a-Ag15Ge21Te24Se40 (at.%) by ML-r2SCAN+rVV10 (remark: a learned potential made the glass) => energy of formation ΔE_f -0.06 eV/atom